ML estimates (not first-principles results)

[ML-r²SCAN] Mg3Pd [P63cm]: estimated band gap E_g = 0.00 eV
[ML-r²SCAN] Ag3SbTe4 [I-42m]: estimated band gap E_g = 0.00 eV
[ML-r²SCAN] La2Fe3ZnSn4 [P-4m2]: estimated band gap E_g = 0.00 eV
[ML-r²SCAN] ThSiS4 [I41/amd]: estimated band gap E_g = 2.51 eV